Surrogate-model predictions

| formula | functional | remark | result |
|---|---|---|---|
| tetragonal Nb3Si2(100) grown on orthorhombic Ag3PS4(100) | ML-r2SCAN+rVV10 | this method failed a lab check: work of separation | ideal work of separation (W_sep) 2.59 J/m² |
| cubic ScB12(110) grown on cubic ThRh3(111) | ML-r2SCAN+rVV10 | - | ideal work of separation (W_sep) 4.19 J/m² |
| orthorhombic TlF(100) grown on rhombohedral NdAlO3(10-14) | ML-r2SCAN+rVV10 | - | ideal work of separation (W_sep) 0.38 J/m² |
| monoclinic Sc2Si2O7(010) grown on hexagonal InN(10-10) | ML-r2SCAN+rVV10 | - | ideal work of separation (W_sep) 1.22 J/m² |
| orthorhombic Mo2C(010) grown on tetragonal W2B(211) | ML-r2SCAN+rVV10 | - | ideal work of separation (W_sep) 5.29 J/m² |
| P42/n Zr3Si(100) on Pa-3 RuS2(100) | ML-r2SCAN+rVV10 | this method failed a lab check: work of separation | ideal work of separation (W_sep) 3.4 J/m² |
| orthorhombic CoGe2(111) grown on trigonal Ag2BaS2(0001) | ML-r2SCAN+rVV10 | this method failed a lab check: work of separation | ideal work of separation (W_sep) 1.01 J/m² |
| cubic TiIr3(100) grown on orthorhombic BaZnOS(010) | ML-r2SCAN+rVV10 | this method failed a lab check: work of separation | ideal work of separation (W_sep) 1.48 J/m² |
| tetragonal InGaP2(112) [zincblende (110)] grown on orthorhombic SrTa2O6(001) | ML-r2SCAN+rVV10 | - | ideal work of separation (W_sep) 0.55 J/m² |
| P63/mmc Os(0001) on P6/mmm AlB2(0001) | ML-r2SCAN+rVV10 | - | ideal work of separation (W_sep) 4.45 J/m² |
| cubic ZrMo2(111) grown on cubic PbTe(100) | ML-r2SCAN+rVV10 | this method failed a lab check: work of separation | ideal work of separation (W_sep) 2.6 J/m² |
| hexagonal WSe2(0001) grown on hexagonal K3P(0001) | ML-r2SCAN+rVV10 | - | ideal work of separation (W_sep) 0.37 J/m² |
| tetragonal Cr5B3(001) grown on tetragonal CaGeN2(001) | ML-r2SCAN+rVV10 | this method failed a lab check: work of separation | ideal work of separation (W_sep) 3.85 J/m² |
| tetragonal CoSn2(110) grown on rhombohedral RbLuS2(10-14) | ML-r2SCAN+rVV10 | this method failed a lab check: work of separation | ideal work of separation (W_sep) 0.61 J/m² |
| SnSe(100) [Pnma] grown on monoclinic As2S3(010) | ML-r2SCAN+rVV10 | - | ideal work of separation (W_sep) 0.29 J/m² |
| monoclinic CuAl(11-2) grown on orthorhombic SrN6(011) | ML-r2SCAN+rVV10 | this method failed a lab check: work of separation | ideal work of separation (W_sep) 0.76 J/m² |
| orthorhombic Ni2Ge(100) grown on orthorhombic Ba2ZnSb2(010) | ML-r2SCAN+rVV10 | this method failed a lab check: work of separation | ideal work of separation (W_sep) 1.41 J/m² |
| hexagonal YbSi2(11-20) grown on cubic PbS(100) | ML-r2SCAN+rVV10 | this method failed a lab check: work of separation | ideal work of separation (W_sep) 0.85 J/m² |
| trigonal TiTe2(0001) grown on rhombohedral NaHoS2(10-11) | ML-r2SCAN+rVV10 | this method failed a lab check: work of separation | ideal work of separation (W_sep) 0.25 J/m² |
| hexagonal PtSn(10-10) grown on orthorhombic Cr3C2(100) | ML-r2SCAN+rVV10 | - | ideal work of separation (W_sep) 2.69 J/m² |
| orthorhombic LaInO3(110) grown on orthorhombic MgGeN2(010) | ML-r2SCAN+rVV10 | - | ideal work of separation (W_sep) 2.11 J/m² |
| cubic CuAu3(111) grown on hexagonal Hf2S(0001) | ML-r2SCAN+rVV10 | - | ideal work of separation (W_sep) 4.11 J/m² |
| tetragonal FePt(101) grown on trigonal Pr2O2Se(0001) | ML-r2SCAN+rVV10 | this method failed a lab check: work of separation | ideal work of separation (W_sep) 1.47 J/m² |
| Fddd TiGe2(010) on P213 FeSi(110) | ML-r2SCAN+rVV10 | this method failed a lab check: work of separation | ideal work of separation (W_sep) 2.75 J/m² |
| monoclinic Co2Al9(001) grown on tetragonal Cu2CdSnTe4(001) | ML-r2SCAN+rVV10 | this method failed a lab check: work of separation | ideal work of separation (W_sep) 1.33 J/m² |
| R-3m KLaS2(10-14) on Pc Ag2ZnSiS4(010) | ML-r2SCAN+rVV10 | - | ideal work of separation (W_sep) 0.48 J/m² |
| orthorhombic Pd2B(010) grown on cubic KH(110) | ML-r2SCAN+rVV10 | this method failed a lab check: work of separation | ideal work of separation (W_sep) 1.49 J/m² |
| rhombohedral LiPb(01-12) grown on cubic YZn(111) | ML-r2SCAN+rVV10 | - | ideal work of separation (W_sep) 1.58 J/m² |
| cubic Cu(100) grown on tetragonal InGaSb2(001) [zincblende (100)] | ML-r2SCAN+rVV10 | this method failed a lab check: work of separation | ideal work of separation (W_sep) 1.7 J/m² |
| orthorhombic ZnSb(100) grown on orthorhombic MoO3(100) | ML-r2SCAN+rVV10 | - | ideal work of separation (W_sep) 0.37 J/m² |
| cubic Pt(100) grown on hexagonal K3Bi(10-10) | ML-r2SCAN+rVV10 | this method failed a lab check: work of separation | ideal work of separation (W_sep) 1.79 J/m² |
| B-terminated Mo2B(001)–CuAu(101) interface | ML-r2SCAN+rVV10 | this method has passed no lab check, and failed one on pairs that react | separation work 3.16 J/m² |